Approximate values from a learned model for known or invented materials (not first-principles results).

trigonal AlSiO3 (space group P-31m), chlorine dopant on an oxygen site, in the growth that favours it most by ML-r2SCAN with HSE06 band edges (remark: further charges may be stable) => formation energy for EF in the middle of the band gap 2.5 eV
BeZnS2 (space group Cm), Be vacancy, in the growth that favours it most by ML-r2SCAN+rVV10 with HSE06 band edges (remark: further charges may be stable) => formation energy for EF in the middle of the band gap 0.6 eV
monoclinic Sr2P6O17 (space group P21), chlorine dopant on an oxygen site, in the growth that favours it most by ML-r2SCAN with HSE06 band edges (remark: further charges may be stable) => formation energy for EF in the middle of the band gap 1.6 eV
monoclinic YS2 (space group P21/c), chlorine dopant on a sulfur site, in the growth that favours it most by ML-r2SCAN+rVV10 with HSE06 band edges (remark: further charges may be stable) => formation energy for EF in the middle of the band gap 0.5 eV
rhombohedral Nb3TaLi4O12 (space group R3), interstitial hydrogen atom, in the growth that favours it most by ML-r2SCAN with HSE06 band edges (remark: further charges may be stable) => formation energy for EF in the middle of the band gap -0.1 eV
tetragonal InMg2CuS4 (space group I-42m), zinc dopant on a copper site, in the growth that favours it most by ML-r2SCAN with HSE06 band edges (remark: further charges may be stable) => formation energy for EF in the middle of the band gap 0.0 eV
orthorhombic AuYBaTe3 (space group Cmcm), interstitial hydrogen atom by an ML model of the study of a defect (r2SCAN+rVV10, against HSE06's band edges) (remark: further charges may be stable) => defect formation energy for a midgap Fermi level, minimized over the allowed atomic chemical potentials 1.9 eV
tetragonal PdRb3H5 (space group P4/mbm), interstitial lutetium atom, in the growth that favours it most by ML-r2SCAN with HSE06 band edges (remark: further charges may be stable) => formation energy for EF in the middle of the band gap 2.7 eV